Values estimated by a neural network for real and hypothetical materials

- single-layer MoS2 in contact with Pd(111): ML-r2SCAN+rVV10 unrelaxed interfacial cleavage energy 1.46 J/m2